compound  functional  remark  n-type Schottky barrier [eV]
Im-3m Nb(110) on P63/mmc Al5C3N(0001)  ML-r²SCAN+rVV10 with HSE06 band edges  this method failed a lab check  0.5
hexagonal Ti(0001) contact to cubic ScN(100)  ML-r²SCAN+rVV10 with HSE06 band edges  this method failed a lab check  -0.1